crystal, symmetry, case, functional, remark, result
Au, Fm-3m, dilute Mn dopant, ML-r²SCAN, -, solution enthalpy referenced to the pure solute element -0.88 eV
Hf2ZrRu, Imm2, -, ML-r²SCAN, -, bulk modulus B0 140 GPa
Fe(110) on top of CaCO3(10-11), -, -, ML-r2SCAN+rVV10 with HSE06 band edges, this method failed a lab check, n-type barrier height 3.07 eV
Sn3As4, P-43m, -, "ML-HSE06, on the structure from r2SCANh", -, optical dielectric constant ε∞ calculated with HSE06 14.1